Estimates for ideal, clean interfaces

ML-predicted r2SCAN+rVV10 gives F-43m BeTe(110) on P4/nmm SrTiN2(001) an ideal work of separation of 0.46 J/m^2.
ML-predicted r2SCAN+rVV10 predicts that P6222 TaGe2(10-11) on C2/m TiO(20-1) has an ideal work of separation of 2.25 J/m^2.
ML-predicted r2SCAN+rVV10 gives cubic ZrRh3(110) with a monoclinic Ni3Sn4(100) overlayer an ideal work of separation of 3.52 J/m^2.
ML-predicted r2SCAN+rVV10 predicts that hexagonal WS2(0001) with a tetragonal Mo3B2(110) overlayer (remark: this method failed a lab check: work of separation) has an ideal work of separation of 1.4 J/m^2.